Estimated by a model fitted to DFT

W(110) on O-ended PtCoO2(0001) (delafossite structure) was studied in estimated r2SCAN+rVV10 (remark: this method has passed no lab check, and failed one on pairs that react), where its work of separation equals 4.21 J/m².
Nb₃Au(100) on top of Tc(0001) was studied in estimated r2SCAN+rVV10, where its work of separation equals 4.78 J/m².
Within estimated r2SCAN+rVV10, LaPt₂(111) on top of YB₁₂(111) is found to have a work of separation of 4.33 J/m².
P63/mmc Co(0001) on C2/m In2Si2O7(110) was studied in estimated r2SCAN+rVV10 (remark: this method failed a lab check: work of separation), where its work of separation equals 1.49 J/m².
Within estimated r2SCAN+rVV10, YbHg(110) on top of Cu₃Al(100) is found to have a work of separation of 2.39 J/m².
Within estimated r2SCAN+rVV10, GaAs(111)B on top of TlErS₂(0001) is found to have a work of separation of 0.38 J/m².
Within estimated r2SCAN+rVV10, Sr₂Nb₅O₉(001) on top of As₂Te₃(100) (remark: this method failed a lab check: work of separation) is found to have a work of separation of 0.81 J/m².
Ba₃SnO(100) on top of Ni₃Se₂(101̄1) was studied in estimated r2SCAN+rVV10, where its work of separation equals 1.6 J/m².
Sr(101̄1) on top of tetragonal MoO₂(100) was studied in estimated r2SCAN+rVV10, where its work of separation equals 2.43 J/m².
Within estimated r2SCAN+rVV10, tetragonal BaTiO₃(100) on top of TlErS₂(0001) is found to have a work of separation of 0.29 J/m².
Pt(100) on top of YB₄(100) was studied in estimated r2SCAN+rVV10, where its work of separation equals 4.04 J/m².
Ho(0001) on top of NbSb₂(101̄) was studied in estimated r2SCAN+rVV10, where its work of separation equals 2.51 J/m².
Within estimated r2SCAN+rVV10, Zr₂Ni(211) on top of LaSn₃(110) is found to have a work of separation of 2.8 J/m².
MnPd(110) on top of ZnSe(110) was studied in estimated r2SCAN+rVV10 (remark: this method failed a lab check: work of separation), where its work of separation equals 1.3 J/m².
V(100) on top of Sc₃InN(100) was studied in estimated r2SCAN+rVV10, where its work of separation equals 2.89 J/m².
Within estimated r2SCAN+rVV10, P63/mmc Tm(0001) on Fm-3m ScSb(100) is found to have a work of separation of 2.09 J/m².
Within estimated r2SCAN+rVV10, Pd(001) bonded to B-ended aluminium diboride-type AlB₂(0001) (remark: this method has passed no lab check, and failed one on pairs that react) is found to have a work of separation of 3.69 J/m².
Within estimated r2SCAN+rVV10, ZrSiSe(001) on top of CrGeTe₃(0001) (remark: this method failed a lab check: work of separation) is found to have a work of separation of 0.3 J/m².
TaB₂(0001) on top of Fe₃Si(111) was studied in estimated r2SCAN+rVV10, where its work of separation equals 4.55 J/m².
Ta₂B(211) on top of Cr(110) was studied in estimated r2SCAN+rVV10, where its work of separation equals 4.69 J/m².
Ta₅Si₃(101) on top of Sn(100) was studied in estimated r2SCAN+rVV10, where its work of separation equals 2.61 J/m².
YRh₂(100) on top of Pd₄Se(001) was studied in estimated r2SCAN+rVV10, where its work of separation equals 4.49 J/m².
Within estimated r2SCAN+rVV10, CuAlS₂(101) on top of rhombohedral MoS₂(0001) is found to have a work of separation of 0.27 J/m².
Within estimated r2SCAN+rVV10, K₂Se₃(110) on top of cubic ZnS(111)B is found to have a work of separation of 0.76 J/m².